Surrogate-model predictions

ML-r²SCAN+rVV10 run on P63/mmc Co(10-11) on I4/m Ti5Te4(110) finished: work of separation = 2.1 J/m²
ML-r²SCAN+rVV10 run on Fm-3m Au(100) on P42/mnm MgSb2O6(100) (remark: this method failed a lab check: work of separation) finished: work of separation = 0.82 J/m²
ML-r²SCAN+rVV10 run on HoTl(100) on CoSn2(110) finished: work of separation = 2.82 J/m²
ML-r²SCAN+rVV10 run on Immm Sr2PdO3(001) on Cmcm La3TaO7(110) finished: work of separation = 1.03 J/m²
ML-r²SCAN+rVV10 run on Li2S(110) on LaInO3(001) finished: work of separation = 1.31 J/m²
ML-r²SCAN+rVV10 run on ZrRh3(111) on CdBr2(0001) [4H polytype] (remark: this method failed a lab check: work of separation) finished: work of separation = 0.59 J/m²
ML-r²SCAN+rVV10 run on YGe(111) on ZrH2(101) finished: work of separation = 1.79 J/m²
ML-r²SCAN+rVV10 run on CoPt(001) on CaO(100) (remark: this method failed a lab check: work of separation) finished: work of separation = 1.01 J/m²
ML-r²SCAN+rVV10 run on Sr2Ta2O7(010) on Rb3AuO(110) finished: work of separation = 0.53 J/m²
ML-r²SCAN+rVV10 run on Pm-3m ThTe(110) on P4/mmm MnPt(101) finished: work of separation = 2.46 J/m²
ML-r²SCAN+rVV10 run on TaB(111) on Hf3Te2(001) finished: work of separation = 1.06 J/m²
ML-r²SCAN+rVV10 run on rhombohedral MoS2(0001) on BaSiO3(001) finished: work of separation = 0.34 J/m²
ML-r²SCAN+rVV10 run on Ba2OTe(001) on AlF3(10-14) finished: work of separation = 0.4 J/m²
ML-r²SCAN+rVV10 run on GaPO4(01−12) (berlinite type)–Ce(001) interface (remark: this method failed a lab check: a work of adhesion's change between two substrates) finished: work of separation = 2.29 J/m²
ML-r²SCAN+rVV10 run on Pm-3m YZn(100) on Cmcm Pd3Te2(010) finished: work of separation = 3.37 J/m²
ML-r²SCAN+rVV10 run on C2/c Pd5B2(100) on P4/mmm PdHg(110) finished: work of separation = 2.52 J/m²
ML-r²SCAN+rVV10 run on Pm-3m Ti3InN(110) on P4/mbm Nb3Si2(110) finished: work of separation = 4.3 J/m²
ML-r²SCAN+rVV10 run on TaB2(10-11) on LiH(100) (remark: this method failed a lab check: work of separation) finished: work of separation = 1.36 J/m²
ML-r²SCAN+rVV10 run on TiSe(10-10) on ScVO4(101) (remark: this method failed a lab check: work of separation) finished: work of separation = 0.63 J/m²
ML-r²SCAN+rVV10 run on NiSi(001) on RbAlF4(001) (remark: this method failed a lab check: work of separation) finished: work of separation = 0.22 J/m²
ML-r²SCAN+rVV10 run on Mo3Ga(100) on Mo3Al2C(100) finished: work of separation = 5.05 J/m²
ML-r²SCAN+rVV10 run on W2C(010) on CoPt(100) finished: work of separation = 4.75 J/m²
ML-r²SCAN+rVV10 run on Ca2Nb2O7(110) on InNbO4(110) finished: work of separation = 1.23 J/m²
ML-r²SCAN+rVV10 run on Al(111) on ScAl3(100) finished: work of separation = 1.98 J/m²
ML-r²SCAN+rVV10 run on CaCN2(11-20) on cubic CsPbBr3(110) finished: work of separation = 0.37 J/m²
ML-r²SCAN+rVV10 run on P42/mnm RuO2(110) on Immm Na2PtO2(001) (remark: this method failed a lab check: work of separation) finished: work of separation = 1.08 J/m²
ML-r²SCAN+rVV10 run on ScB2(10−11) (aluminium diboride type)–TiAl(101) interface (remark: this method has passed no lab check, and failed one on pairs that react) finished: work of separation = 3.17 J/m²
ML-r²SCAN+rVV10 run on Fm-3m LaTe(100) on Pbam Y4C5(010) finished: work of separation = 1.66 J/m²
ML-r²SCAN+rVV10 run on NbAs2(10-1) on BAs(111)A (remark: this method failed a lab check: work of separation) finished: work of separation = 1.47 J/m²
ML-r²SCAN+rVV10 run on R-3m Y2C(0001) on Cmcm CaTi2O4(010) finished: work of separation = 2.45 J/m²
ML-r²SCAN+rVV10 run on P4/nmm TaMoN(001) on P4/mmm TiAl(001) finished: work of separation = 3.78 J/m²
ML-r²SCAN+rVV10 run on LaCd(110) on AgCuS(010) (remark: this method failed a lab check: work of separation) finished: work of separation = 1.97 J/m²